Neural-network predictions for real and hypothetical materials.

We ran ML-r²SCAN on La6AgAs2 [Immm] and found that its estimated VBM–CBM gap is 0.00 eV.